Estimates only: a machine-learned model predicted what each named method would give, and no value below is a calculation or measurement. Some random noise has been added.

For a system consisting of the complex formed by Re on a lattice site and an interstitial Ru atom in α-germanium, the ML-estimated HSE06 hybrid DFT complex binding energy (isolated defects minus complex) for neutral defects is 2.44 eV.
In this work, the bulk-to-interface transfer energy (dopant energy at the best interface site minus that in the semiconductor) for interstitial hydrogen at the SiGe (001) face beneath a layer of Eu (bcc) (remark: an idealized interface) at the ML-estimated r2SCAN meta-GGA level is -3.1 eV.
Our ML-estimated r2SCAN meta-GGA estimate of the segregation energy (negative when the best interface site is more stable than a site inside the semiconductor) for chlorine at an interstitial site at the interface that Si (001) forms with Cu (fcc) (remark: an idealized interface) is -1.7 eV.
Note that the ML-estimated HSE06 hybrid DFT binding energy for neutral defects (positive if bound) for a pair made of fluorine on the germanium site and scandium on the silicon site (F_Ge–Sc_Si) in zinc-blende Si0.5Ge0.5 (F-43m, long-range-ordered alloy) is 3.5 eV.
